formula  space group  system  functional  remark  result
Bi₆Ca₃Pd₄Ru₂  I4, tetragonal  -  ML-DFT (r2SCAN)  -  plasma frequency 2.95 eV
1L-PdSe₂ on a TiC(100) electrode  -  -  ML-r2SCAN+rVV10  -  work per unit area to rigidly separate the interface 0.98 J/m^2
HfSiO₄ with a Sr₃Au overlayer  -  -  ML-DFT (r2SCAN)  a learned potential made the glass  unrelaxed W_ad 2.29 J/m^2
Sc(0001) on TaN(11−20) (ε-TaN structure)  -  -  ML-r2SCAN+rVV10  this method failed a lab check  W_sep 3.97 J/m^2
AlOxNy glass (N/(N+O) = 0.27)  -  -  ML-r2SCAN+rVV10  a learned potential made the glass  dens. 3.11 g/cm3
GaNi₆Te₂  I4mm, tetragonal  (0 0 1)-oriented surface  ML-DFT (r2SCAN)  -  E_surf 0.26 J/m^2
Im-3m V(110) on F-43m CuBr(110)  -  -  ML-r2SCAN+rVV10 with HSE06 band edges  this method failed a lab check  electron injection barrier 0.79 eV
interface of KNb₀.₂₅Ta₀.₇₅O₃ with Ca₀.₅Sr₀.₅TiO₃, coherently strained to (001)-oriented SrTiO₃  -  -  an ML model of a dielectric-dependent hybrid+SOC  this method failed a lab check  barrier height for holes going from KTa₀.₇₅Nb₀.₂₅O₃ to Sr₀.₅Ca₀.₅TiO₃ -0.35 eV
Cu₂La₆Ni₃Pt  R3c, rhombohedral  -  ML-DFT (r2SCAN)  -  plasma frequency 2.44 eV
MnNiO₈Se₂  R3̄, rhombohedral  -  ML-r2SCAN+U  -  m_e* 0.48 mₑ
Pd₂As contact on In₂AsP(001)  -  -  ML-r2SCAN with HSE06 band edges  this method failed a lab check  electron injection barrier 0.07 eV
Ge₂₂S₆₄Sb₄Se₁₀ glass  -  -  ML-r2SCAN+D3  a learned potential made the glass  formation energy -0.17 eV/atom
Ac7Sm3Fe12O33  Pmmm  -  ML-hybrid DFT (HSE06)  4f levels left out  estimated E_g 2.98 eV
BaCaFeNSi  P4/mmm, tetragonal  -  ML-r2SCAN+rVV10  -  plasma frequency 1.56 eV
CsNd₃NpO₁₂SbSc  Imma, orthorhombic  -  ML-DFT (r2SCAN)  -  m_e* 7.9 mₑ
Ge₅Sb₃₀Se₆₅ glass  -  -  ML-DFT (r2SCAN)  a learned potential made the glass  static dielectric constant 22.0
MgGa2Se2Br2  R-3m  (0001) surface  ML-r2SCAN+rVV10  -  E_surf 0.11 J/m^2
film of La₀.₆As₀.₄O₁.₉ on GaN  -  -  ML-r2SCAN with hybrid band edges  a learned potential made the glass; this method failed a lab check  barrier height for electrons going from GaN to La₀.₆As₀.₄O₁.₉ 1.93 eV
Sc7La6C6Ni  R-3m  -  ML-r2SCAN, quasi-harmonic to first order  -  r²SCAN orientation-averaged coefficient of linear thermal expansion at 300 K 8.2 ppm/K
NiB(110) [Cmcm] contact on NaCl(100) [Fm3̄m]  -  -  ML-r2SCAN+rVV10 with HSE06 band edges  this method failed a lab check  electron injection barrier 2.72 eV
BaGa₂Si₂  Pnma, orthorhombic  -  ML-DFT (r2SCAN)  -  elastic shear modulus 42.4 GPa
BiPd₂Sc₅  P6̄m2, hexagonal  -  ML-DFT (r2SCAN)  -  orientation-averaged linear expansion coefficient α(300 K) 13.5 ppm/K
C₃₉H₃₁NO₄S  P1, triclinic  indium replacing hydrogen, at the chemical potential limit most favorable to the defect  ML-r2SCAN with HSE06 band edges  further charges may be stable  formation energy for E_F in the middle of the band gap 3.19 eV
Co₂Si₃Te  P2₁, monoclinic  -  ML-HSEsol  -  enthalpy of formation -0.22 eV/atom